Estimates, from a fitted model

# ML-estimated forbidden gap [eV]; ML-estimated melting point [kelvin]
NiS1.9Te0.1: 0.54 1179
P1 SrGa2GeS6: 3.29 1233
YbCrAsO6: 2.55 1673
NbCu3Se0.54S3.46: 2.45 1382
Ca11Nb4O24: 3.81 2407
Gd0.84Y0.16F3: 8.54 1400
Tl0.0381Cu0.5969Ga0.62Ge0.375S2: 2.44 1183
Imm2 NiZn4Se4S: 1.69 1368
KAlTe3O8: 4.13 1096
As2Se1.93S1.07: 1.90 613
K3MnZnCl7: 4.96 723
Sn2SbS1.79Se0.21I3: 1.59 675
CaRbAl5O9: 6.23 2018
FeBi2Se4: 0.27 980
Ag2HgGeS4: 1.82 1094
Sr1.8Ca0.2TiO4: 3.56 2031
K3B2P3O12: 7.52 1210
Ba3Ga2Te6S12: 1.97 951
ZrW1.9Sb0.1O8: 3.90 1714
LaRbGeS4: 3.44 1292
CaMg5Sb4: 0.93 1371
Tb0.95Er0.05O2: 3.67 2424
Al4CdS7: 3.89 1464
Zn0.3Ca0.7Al2O4: 6.20 1910
NaCdIn2As3O12: 3.67 1406
La3BTeO9: 4.03 1840
In0.7Ga0.3P: 1.71 1302
Bi4CdSe7: 0.55 1020
thallic bromide: 2.18 427
Mg0.77Sn0.23O: 3.56 1816
Rb2SnI0.19Cl5.81: 3.89 788
Zn0.83Hg0.17Te: 1.45 1313